Machine-learning estimates, not calculations

According to ML-HSE06, Ba migration by the interstitial mechanism in SiC in P63mc (4H, charge +2) has a migration barrier of 2.4 eV.
At the ML-estimated HSE06 level, diffusion of the Ga_Ge-V_Ge complex in diamond-cubic germanium (singly positive) shows a migration barrier of 1.17 eV.